LuSi2 (P6/mmm) by ML-r²SCAN (remark: probably metallic, and in good metals electrons carry most of the heat) => minimum lattice thermal conductivity 0.702 W/(m K)
Ba6IrZnAl2 (R3) by ML-r²SCAN (remark: probably metallic, and in good metals electrons carry most of the heat) => minimum lattice thermal conductivity 0.231 W/(m K)
Ca2WIr4Si3 (P-4m2) by ML-r²SCAN (remark: probably metallic, and in good metals electrons carry most of the heat) => minimum lattice thermal conductivity 0.83 W/(m K)
ZnCu6Sn2Pd3 (Cmmm) by ML-r²SCAN (remark: probably metallic, and in good metals electrons carry most of the heat) => minimum lattice thermal conductivity 0.805 W/(m K)
Sc7Se3S5 (P42/mcm) by ML-r²SCAN (remark: probably metallic, and in good metals electrons carry most of the heat) => minimum lattice thermal conductivity 1.05 W/(m K)
Ba3In6IrPt3Rh2 (P4/nmm) by ML-r²SCAN (remark: probably metallic, and in good metals electrons carry most of the heat) => minimum lattice thermal conductivity 0.443 W/(m K)
Mg4Ga4SiSe6S (P1) by ML-r²SCAN => minimum lattice thermal conductivity 0.621 W/(m K)
Mn3Pt (Pmmn) by ML-r²SCAN (remark: probably metallic, and in good metals electrons carry most of the heat) => minimum lattice thermal conductivity 0.87 W/(m K)
NbCoBiC (P-3m1) by ML-r²SCAN (remark: probably metallic, and in good metals electrons carry most of the heat) => minimum lattice thermal conductivity 0.720 W/(m K)
HfVMn4 (R3m) by ML-r²SCAN (remark: probably metallic, and in good metals electrons carry most of the heat) => minimum lattice thermal conductivity 0.98 W/(m K)
ZrInPd2 (Cmce) by ML-r²SCAN (remark: probably metallic, and in good metals electrons carry most of the heat) => minimum lattice thermal conductivity 0.703 W/(m K)
La3ZnGe3 (Imm2) by ML-r²SCAN (remark: probably metallic, and in good metals electrons carry most of the heat) => minimum lattice thermal conductivity 0.620 W/(m K)
RuI4 (Fdd2) by ML-r²SCAN => minimum lattice thermal conductivity 0.236 W/(m K)
GdPt3Al2 (P63/mmc) by ML-r²SCAN (remark: probably metallic, and in good metals electrons carry most of the heat) => minimum lattice thermal conductivity 0.745 W/(m K)
HfMn2Ga4 (I4/mmm) by ML-r²SCAN (remark: probably metallic, and in good metals electrons carry most of the heat) => minimum lattice thermal conductivity 0.91 W/(m K)
CaCu4Ge2 (Cmmm) by ML-r²SCAN (remark: probably metallic, and in good metals electrons carry most of the heat) => minimum lattice thermal conductivity 0.89 W/(m K)